Estimated by a model fitted to DFT

Compound & Space group & System & Functional & Remark & Result \\
\hline
monoclinic HfO2 & - & Na on Hf's site next to Ni on Hf's site & surrogate HSE06 & shallow levels aren't counted & -2/-3 level relative to the VBM 1.92 eV \\
wurtzite AlN & P63mc & Te_N substitutional defect immediately neighbouring substitutional Be on the Al site & estimated HSE06 & shallow levels aren't counted & ε(+1/0) above the valence band maximum 1.41 eV \\
rhombohedral LaAlO3 & R-3c & Cu on Al's site next to Mo on Al's site & ML-HSE06 & shallow levels aren't counted & transition level above valence band (-1/-2) 4.3 eV \\
4H-SiC & - & Cu interstitial in the first coordination shell of the Si monovacancy & estimated HSE06 & shallow levels aren't counted & (+1/0) level measured from the valence band maximum 0.24 eV \\
bulk hexagonal BN & - & Al replacing a B atom next to Sc on the B site & surrogate HSE06 & shallow levels aren't counted & ε(-1/-2) − E_V 4.86 eV \\
alpha-quartz SiO2 & P3221 & Nb substituting for Si as a nearest neighbour of Y at a site normally held by Si & ML-predicted HSE06 & shallow levels aren't counted & ε(+1/0) above the valence band maximum 1.35 eV \\
diamond (C) & - & N at a site normally held by C with Si on the C sublattice as its nearest neighbour & ML-estimated HSE06 & shallow levels aren't counted & transition level for 0/-1 relative to the VBM 4.3 eV \\
wurtzite GaN & P63mc & Te on N's site next to interstitial N & surrogate HSE06 & shallow levels aren't counted & ε(+4/+2) above the valence band maximum 0.43 eV \\
β-Si3N4 & - & Te at a site normally held by N with the C_N substitutional defect as its nearest neighbour & estimated HSE06 & shallow levels aren't counted & transition level above valence band (+3/+2) 0.11 eV \\
β-Ga2O3 & - & C_i interstitial next to interstitial O & ML-predicted HSE06 & shallow levels aren't counted & -1/-2 ionization level above the VBM 4.16 eV \\
rutile GeO2 & P42/mnm & complex of F on the O site and a C interstitial & ML-estimated HSE06 & shallow levels aren't counted & transition level above valence band (+5/+3) 0.91 eV \\
cubic ZnTe & - & 1NN complex of one C atom in place of a host Te atom with one Li atom in an interstitial position & ML-HSE06 & shallow levels aren't counted & transition level above valence band (+1/-1) 0.03 eV \\
tetragonal SrTiO3 & - & first-neighbour pair formed by the I_O substitutional defect and one Fe atom in place of a host Ti atom & ML-estimated HSE06 & shallow levels aren't counted & +2/+1 ionization level above the VBM 0.77 eV \\
bixbyite Sc2O3 & - & one Zr atom in place of a host Sc atom next to the Cu_Sc substitutional defect & ML-estimated HSE06 & shallow levels aren't counted & transition level above valence band (+1/0) 1.36 eV \\
zinc-blende SiGe & F-43m & S_Si-Sb_Si complex, an ordered alloy & ML-predicted HSE06 & shallow levels aren't counted & +1/0 level, VBM-referenced 1.05 eV \\
θ-Al2O3 & - & Ta at a site normally held by Al as a nearest neighbour of a single In atom replacing Al & ML-HSE06 & shallow levels aren't counted & +1/0 charge-state transition energy above the VBM 4.88 eV \\
zinc-blende GaAs & F-43m & Cu replacing a Ga atom next to a F interstitial & ML-predicted HSE06 & shallow levels aren't counted & ε(-2/-3) − E_V 1.02 eV \\
rutile TiO2 & P42/mnm & complex of substitutional Mn on the Ti sublattice and Te in place of one O atom & ML-estimated HSE06 & shallow levels aren't counted & (+6/+4) level measured from the valence band maximum 0.77 eV \\
CuAu-I ordered InGaAs2 & P-4m2 & complex of Si replacing an In atom and Ta at a Ga site, an ordered alloy & surrogate HSE06 & shallow levels aren't counted & transition level above valence band (+3/+2) 0.12 eV \\
wurtzite ZnO & P63mc & Cu on the Zn sublattice and one Cu atom in place of a host Zn atom side by side & surrogate HSE06 & shallow levels aren't counted & 0/-1 level, VBM-referenced 2.5 eV \\
germanium & - & complex of Te replacing a Ge atom and a W_Ge substitution & surrogate HSE06 & shallow levels aren't counted & ε(+1/0) above the valence band maximum 0.74 eV \\
bixbyite Y2O3 & - & P in place of one O atom beside a N atom occupying an O site & estimated HSE06 & shallow levels aren't counted & +2/+1 ionization level above the VBM 2.89 eV \\
c-diindium trioxide & - & Cu interstitial complexed with a vanadium interstitial & surrogate HSE06 & shallow levels aren't counted & ε(2+/1+) − E$_{v}$ 2.43 eV \\
diamond cubic Si & Fd-3m & vacancy of Si next to interstitial Na & surrogate HSE06 & shallow levels aren't counted & location of ε(0/-1) above the valence band edge 0.69 eV \\